Source of all values: a machine-learned model estimating the named method's output, not calculations or measurements. Some random noise has been added.

Applied to a magnesium-on-gallium substitution adjacent to chromium at an interstitial site in zinc-blende gallium(III) arsenide (No. 216), estimated HSE06 hybrid DFT gives the binding energy of the complex for neutral pair from neutral constituents (positive if bound) as 2.23 eV.
Our estimated HSE06 hybrid DFT estimate of the sequential binding energy (energy with which the preformed neutral cluster holds one further neutral interstitial) for the Zn interstitial trapped by a monovacancy with two Be substituted in its first shell in diamond-cubic Ge (Fd-3m) is about 3.6 eV.
For rock salt-structured TaN(110) covered first with Zr at 0.54 monolayer coverage and then with TiN(001) (remark: this method has passed no lab check, and failed one on pairs that react), the work of adhesion (energy per area to part the interface into relaxed surfaces, leaving the impurity where the energy is lower) at the estimated r2SCAN+rVV10 level of theory is about 1.9 J m-2.
If you need the dopant segregation energy (positive if the dopant prefers the semiconductor interior to every interface site) for a single N atom replacing Si at the boundary between Si(110) and a film of Ti (remark: an idealized interface), estimated r2SCAN meta-GGA gives -3.0 eV.
Method: estimated HSE06 hybrid DFT; property: binding energy (positive if they attract) (between neutral defects); structure: the Cl–Al complex (Clᵢ–Alᵢ) in rutile germanium dioxide; value: 2.48 eV.
Turning to the NiAl(110)/HfSi2(101) stack with 0.58 ML of Mn between the layers (remark: this method has passed no lab check, and failed one on pairs that react), the estimated r2SCAN+rVV10 relaxed separation energy per unit area amounts to 3.73 J m-2.
Note on a bromine–manganese defect pair (Br_Ge–Mn_i) in zinc blende Si0.5Ge0.5 (ordered mixed crystal): Eb (neutral defects, isolated defects minus complex) with estimated HSE06 hybrid DFT is 1.62 eV.
Here the overall binding energy for a vacancy decorated with one Bi and two Ga on adjacent substitutional sites in diamond cubic Si (Fd-3m) (remark: all defects neutral) is given by estimated HSE06 hybrid DFT as 4.6 eV.
